ML-DFT-HSE06 predicts that cesium hexafluoromanganate(IV) (Cs₂MnF₆) (space group P3̄m1) has a predicted Eg of 5.57 eV.

ML-r2SCAN+D3 gives amorphous Cd–Si–Se (14 at.% Cd, 19 at.% Si and 67 at.% Se) (remark: a learned potential made the glass) a form. energy of -0.43 eV atom⁻¹.

ML-r2SCAN+rVV10 predicts that Ca₂GaRh₄ (space group P4̄m2) has a predicted Eg of 0.00 eV.

ML-r2SCAN with HSE06 band edges gives the La–c-BN(001) interface (remark: this method failed a lab check) an n-type Schottky barrier of 3.59 eV.

ML-DFT-r2SCAN predicts that Ca₃Y₂UN₆ (space group C2/m) (at 300 kelvin) has a lattice thermal conductivity without isotope scattering of 9.3 W/(m·K).

ML-r2SCAN with HSE06 band edges predicts that the ErAu₂–Ge(111) interface (remark: this method failed a lab check; 4f levels left out) has an n-type Schottky barrier of 0.40 eV.

ML-DFT-HSE06 predicts that an Yb-on-Pb substitution (Yb_Pb) in Ag₂CdPbSeS₃ (space group Cm) (remark: further charges may be stable) has a (+/0) defect level above the top of the valence band of 0.20 eV.

ML-r2SCAN+rVV10 gives a film of orthorhombic InBr(010) on cubic Si(100), fit 3 (remark: this method failed a lab check) a work of separation (WoS) of 0.87 J m-2.

ML-r2SCAN+rVV10 predicts that bilayer CuCN2H3 (remark: this method failed a lab check) has a reversible work of separation per unit interface area of 0.352 J m-2.

ML-DFT-HSE06 gives the Ca₃Si₄As₆(011) surface (space group P2₁/m) (from the bulk band edges) a valence band maximum below the vacuum level of 4.13 eV.

ML-DD-RSH-CAM predicts that a vacancy on the O sublattice (V_O) in scandium niobate (ScNbO₄) (space group C2/c) (remark: further charges may be stable) has a (0/-) defect level above the top of the valence band of 5.18 eV.

ML-DFT-r2SCAN predicts that AlIrF (space group P6̄2m) has a predicted Eg of 0.00 eV.

ML-r2SCAN+U and HSE06 gives CuFeCrO4 (space group P4122) a total (electronic + ionic) dielectric constant of 16.1.

ML-r2SCAN+rVV10 with HSE06 band edges predicts that the cubic KZnF₃(100)/tetragonal Hg₂GeSe₄(001) heterojunction has a VBO (film relative to the substrate) of -1.96 eV.

ML-r2SCAN with HSE06 band edges predicts that antisite Sn on the Th sublattice (Sn_Th) in ThSnO₄ (space group Cmmm) (at the chemical potential limit most favorable to the defect) (remark: further charges may be stable) has a formation energy with the Fermi level at midgap of 0.76 eV.

ML-DFT-r2SCAN predicts that the (101̄0) facet of BFN (Ba₂FeNbO₆) (space group P6₃/mmc) has a valence band maximum below the vacuum level of 3.98 eV.

an ML model of a dielectric-dependent hybrid with spin–orbit coupling predicts that the junction between Ba₀.₅Ca₀.₅Hf₀.₂₅Ti₀.₇₅O₃ and AgNbO₃, strained to KTaO₃ (001) (remark: this method failed a lab check) has a VBO (first layer relative to the second layer) of -0.81 eV.

ML-r2SCAN+rVV10 with HSE06 band edges gives the hexagonal CaAgP(0001)/wurtzite-derived Zn₂PN₃(100) heterojunction a VBO (film relative to the substrate) of 2.51 eV.

ML-r2SCAN+rVV10 gives amorphous W54Sn46 oxide (remark: a learned potential made the glass) a mass density of 6.07 g cm⁻³.

ML-r2SCAN+rVV10 gives the Mg₂Be₂Te₃Se(112) surface (space group P4̄m2) a specific surface energy of 0.52 J m-2.

ML-r2SCAN+rVV10 gives CrOI (2L) (remark: this method failed a lab check) a reversible work of separation per unit interface area of 0.265 J m-2.

ML-r2SCAN+rVV10 gives the Cs₆InGaSb₄(001) surface (space group P2₁/m) a valence band maximum below the vacuum level of 2.30 eV.

an ML model of a learned potential predicts that amorphous SiScAlOx (Si:Sc:Al = 52:30:18) has a mass density of 2.72 g cm⁻³.

ML-r2SCAN+rVV10 gives amorphous Mg38Ga15Se47 (remark: a learned potential made the glass) an energy of formation from the elements of -1.05 eV atom⁻¹.

ML-r2SCAN with HSE06's shift predicts that amorphous Si70Co30 oxide (remark: a learned potential made the glass; this method failed a lab check) has a predicted Tauc gap of 4.62 eV.

ML-DFT-r2SCAN gives Ti₆Al₅Zn₆Pt (space group P4/mnc) a predicted Eg of 0.00 eV.

ML-r2SCAN+rVV10 with HSE06 band edges gives the trigonal MgCl₂(0001)/rhombohedral TlSbTe₂(0001) heterojunction, fit 2 a VBO (film relative to the substrate) of -5.30 eV.

ML-DFT-r2SCAN gives La3AgZn3 (space group Imm2) an incompressibility of 48.1 GPa.

ML-r2SCAN with hybrid band edges predicts that Sc₀.₅Ti₀.₅O₁.₂₇N₀.₃₂ on top of 4H-SiC (remark: a learned potential made the glass; this method failed a lab check) has a conduction-edge offset (insulator relative to the semiconductor) of -0.55 eV.

ML-r2SCAN and r2SCAN+rVV10 gives BiInS₃ (space group P2₁/m) a total (electronic + ionic) dielectric constant of 34.1.

ML-RPBE predicts that the Cu₂Mo₂O₅(111) surface (space group Pmm2) has a RPBE-calculated hydrogen adsorption energy ΔE_H* of -0.43 eV.

ML-DFT-r2SCAN predicts that V3Si on 6H-SiC(0001) has an interfacial energy of 2.06 J m-2.